Rough figures, taken from calculations and perturbed at random.

If approximate r²SCAN (VASP, on a learned potential's structure, cutoff ev: 450, mesh ang: 32, semicore: True) is used for the molybdenum Σ5(310) boundary with an interstitial oxygen impurity at site #1, the resulting segregation energy per defect is -1.59 eV.
Estimated top of the highest hop in which the guest moves for F migration by the vacancy mechanism in HfSiO4 (I41/amd, zircon-type, on O's site, paired with a vacancy of O, charge +3) (remark: The guest and the vacancy have formal charges of one sign, so they may repel, and be kept together only by the definition; The r2SCAN search in 324 sites also met a path whose top is at only about 1.7 eV) (approximate HSE06): about 2.37 eV.
In the case of Si-vacancy-assisted migration of Si-site As in 3C-SiC (+1 charge state) (remark: In r2SCAN the search met a form with two or more host atoms on other elements' sites, 2.7 eV under the path's top; The program warned of excitonic_instability at the lowest form or on the highest hop, so an electronic state may not be the lowest; At the highest saddle the closed shell isn't the lowest electronic state; If the spin changes on the way, to 2 unpaired electrons, the barrier in r2SCAN could be as low as 5.59 eV; If the spin changes on the way, to 2 unpaired electrons, the barrier in HSE06 could be as low as 6.25 eV), the migration barrier (in all three dimensions) from approximate r²SCAN is 6.19 eV.
Note that the approximate HSE06 migration barrier (along [0 0 1]) for interstitial Mo diffusion in corundum Al2O3 (+2 charge state, unpaired electrons: 2) (remark: 1 of the search's elastic bands or relaxations gave no result, which could hide a lower path) is about 3.11 eV.
The segregation energy (from the interior of Si) obtained with approximate r²SCAN for arsenic substituted for germanium or silicon at the interface of Si0.75Ge0.25 grown on Si(001) (0.84×10¹⁴ cm⁻²) (remark: the alloy is an ordered stand-in) is 0.0 eV.
We consider a ZnAs2(100)/Sb2Se3(101) heterostructure, for which the approximate r²SCAN+rVV10 with HSE06 band edges conduction offset (film less substrate) is about 0.83 eV.
This section concerns an In0.875Ga0.125As0.375P0.625/InAlAs (In content 56.25%) heterostructure on a (001) InP substrate, whose hole barrier from the first layer into the second in approximate HSE06 + SOC is about 0.1 eV.
For a nearest-neighbor Na_Ca–Na_Ca pair in fluorite CaF2, the approximate HSE06 transition level above valence band (-1/-2) is 1.99 eV.
Property: segregation energy (from the interior of GaAs); system: interfacial F_i in GaAs/Ge(110) (1.46×10¹⁴ cm⁻²); approximate r²SCAN value: about -0.10 eV.
For reference, the approximate HSE06 + SOC electron barrier from the first layer into the second for an In0.4375Ga0.5625As0.0625P0.9375/AlGaAs (Al content 87.5%) heterostructure on a (001) GaAs substrate is about 0.06 eV.
Note that the approximate HSE06 binding energy (positive if they attract) (between neutral defects) for C on Si's site next to interstitial Co in diamond cubic Si (Fd-3m) is -0.01 eV.
Turning to a substitutional boron impurity at the amorphous-Ti0.50Si0.50-on-Si contact (sample 7, atomic plane 1, Si site 3, first shell of 4 Ti and 2 Si), the approximate HSE06 (VASP, unrelaxed, k points: 2) segregation energy from the bulk amounts to about -0.61 eV.
What does approximate r²SCAN+rVV10 with HSE06 band edges give for the valence offset (film less substrate) of P-3m1 Rb2PtC2(10-10) on Fddd BaAu2P4(001)? 0.2 eV.
Within the approximate r²SCAN with hybrid band edges approximation, the electron barrier for a-Hf2Y2O7 on top of Ga2AsSb (remark: a learned potential made the glass; this method failed its lab check) takes the value 2.35 eV.
Turning to substitutional P on the As site at the Al0.5Ga0.5As/GaAs(001) interface (1.56×10¹⁴ cm⁻²), the approximate r²SCAN partition energy (inside Al0.5Ga0.5As less inside GaAs) amounts to about 0.0 eV.
Approximate r²SCAN puts the upper bound on the migration barrier (in all three dimensions) for interstitial vanadium diffusion in β-Ga2O3 (+3 charge state, unpaired electrons: 2) (remark: In r2SCAN a form with the displaced host atom further from the guest, or the host further rearranged, lies up to 0.2 eV below the lowest compact form) at about 1.7 eV.
Based on approximate HSE06, the metastable transition level below conduction band (0/-1) for a nearest-neighbor Al_Hf–Al_Hf pair in ordered Hf0.5Zr0.5O2 (Pc, monoclinic, chemically ordered alloy) (remark: the host may rearrange around Al_Hf–Al_Hf(0)) is estimated at about 3.8 eV.
Checked the approximate r²SCAN transition level above valence band (0/-1) for a nearest-neighbor Pt_Si–Sn_Si pair in Si-I and got about 0.55 eV.
